Compound, Symmetry, Case, Theory, Remark, Result
Li₂SnCS₂, "P-1, no. 2", -, ML-DFT-r2SCAN, -, predicted band gap E_g 1.47 eV
"interface of Sr₀.₅Ba₀.₅ZrO₃ with LaLu₀.₇₅In₀.₂₅O₃, coherently strained to (001)-oriented PbZr₀.₇₅Sn₀.₂₅O₃", -, -, an ML model of a dielectric-dependent hybrid + SOC, this method failed a lab check, hole barrier from Ba₀.₅Sr₀.₅ZrO₃ into LaIn₀.₂₅Lu₀.₇₅O₃ -0.77 eV
In₆WO₁₂, "R-3, no. 148", point defect Hᵢ, "an ML model of the study of a defect (r²SCAN, against HSE06's band edges, with one trapped carrier's self-interaction removed)", further charges may be stable, "formation energy of the defect with the Fermi level at mid-gap, under growth conditions that favour it -0.38 eV"
RbTlS₂, "I4/mcm, no. 140", point defect V(Tl), ML-DFT-HSE06, further charges may be stable, donor level (+/0) above E_v 1.25 eV
ScNiBi (110) [F-43m] covered by Ta₂B (001) [I4/mcm], -, -, ML-r²SCAN+rVV10, this method failed a lab check, W_sep 3.37 J/m2
film of InP (110) [F-43m] on GeTe (100) [Fm-3m], -, -, ML-r²SCAN+rVV10 with HSE06 band edges, -, hole barrier from InP into GeTe -1.13 eV
Gd₄Sc₄GaIn₇O₂₄, "P-1, no. 2", -, ML-DFT-HSE06, -, ion-clamped dielectric constant 4.12
CaMg₃Si₄O₁₂, "P2/c, no. 13", at 300 kelvin, ML-DFT-r2SCAN, -, monoisotopic lattice thermal conductivity 5.3 W/m·K
BiGaO₃, "P2₁/c, no. 14", -, ML-DFT-r2SCAN, without LO-TO splitting, highest-frequency Γ mode without LO–TO splitting 710 1/cm
Sr0.5Pb0.5HfO3/KTaO3 on NdScO3(001), -, -, an ML model of a dielectric-dependent hybrid + SOC, this method failed a lab check, electron barrier from Sr₀.₅Pb₀.₅HfO₃ into KTaO₃ -1.31 eV
Sc₃SP₂, "Immm, no. 71", (1 0 3) slab, ML-DFT-r2SCAN, -, work function φ 3.40 eV
Mg₃Zr₃ScCu, "Ima2, no. 46", -, ML-DFT-r2SCAN, -, predicted band gap E_g 0.00 eV
I4/mmm HfH2(101) on F-43m YPtSb(110), -, -, ML-r²SCAN+rVV10 with HSE06 band edges, this method failed a lab check, Schottky barrier Φ_n 0.66 eV
Ca₃Sn₅, "Cmcm, no. 63", (1 1 1) slab, ML-DFT-r2SCAN, -, work function φ 3.41 eV
rock salt-type NaF (001)/Au (001) interface, -, -, ML-r²SCAN+rVV10, this method failed a lab check, W_sep 0.41 J/m2
Ag₃NbS₄, "P-43m, no. 215", point defect Mo(Nb), ML-DFT-HSE06, further charges may be stable, donor level (+/0) above E_v 0.92 eV